Surrogate-model predictions

ML-HSE06 predicts that a nearest-neighbor pair of interstitial hydrogen and lithium replacing a scandium atom in bixbyite Sc2O3 has a binding energy of the complex formed via Li_Sc(0) + H_i(+1) → Li_Sc–H_i(+1) of 0.71 eV.
estimated HSE06 gives an empty Ga lattice site next to substitutional Cl on the P site in zinc-blende GaP a binding energy of the +1 complex of 2.16 eV.
surrogate r2SCAN predicts that the 0 state of interstitial Mo atoms in WSe2 (bulk 2H) has an activation energy for migration of 1.55 eV.
ML-HSE06 gives a complex of Al occupying one C site and Al at a site normally held by C at nearest-neighbour separation in 4H-SiC (remark: shallow levels aren't counted) a ε(0/-1) referenced to the valence band edge of 1.83 eV.
ML-estimated HSE06 gives Co on interstitial sites, q = +2 in MgO (space group Fm-3m) (rock-salt) a long-range migration barrier of 0.56 eV.
ML-estimated r2SCAN predicts that Ge migration by the vacancy mechanism in TaC (space group Fm-3m) (rock-salt, on C's site, paired with a vacancy of C) has a long-range migration barrier of 4.41 eV.
estimated HSE06 predicts that Ba_C with a neighbouring V_C in the 0 charge state in C (space group Fd-3m) (diamond-cubic) has a migration barrier of 10.02 eV.
surrogate HSE06 predicts that the V_N-V_N complex in wurtzite AlN (remark: shallow levels aren't counted) has a +3/+2 thermodynamic level (from VBM) of 0.57 eV.
surrogate HSE06 gives the interstitial B atom with charge +1 in LaAlO3 (space group R-3c) (rhombohedral) a diffusion barrier of 1.58 eV.
ML-predicted HSE06 gives the Hf_Al-Sn_Al pair in alpha-Al2O3 (space group R-3c) a binding energy of the 0 complex of 1.55 eV.
estimated HSE06 gives an extra, interstitial O atom beside a Zn_Ga substitution in wurtzite GaN (remark: shallow levels aren't counted) a E(-1/-3) − E_VBM of 3.16 eV.
surrogate HSE06 predicts that the Mg_Ga-Ti_Ga pair in cubic GaAs has a binding energy for E_F pinned at the valence band's top of 0.34 eV.
estimated HSE06 gives the K_i defect in the first coordination shell of one Y atom in place of a host Si atom in β-Si3N4 (space group P63/m) a defect-pair binding energy for Y_Si(-1) + K_i(-1) → Y_Si–K_i(-2) of 0.04 eV.
ML-predicted r2SCAN gives Se_O bound to a nearest-neighbour O vacancy in the +2 charge state in SiO2 (α-quartz) a migration barrier of 3.75 eV.
surrogate HSE06 gives a complex of an interstitial F atom and a single Mg atom replacing Zn at nearest-neighbour separation in sphalerite (ZnS) a binding energy (Fermi level at the valence band's top) of 0.28 eV.
surrogate HSE06 predicts that an extra N atom between lattice sites directly beside Sc at a site normally held by Zn in ZnTe (space group F-43m) (remark: shallow levels aren't counted) has a ε(+1/0) referenced to the valence band edge of 0.08 eV.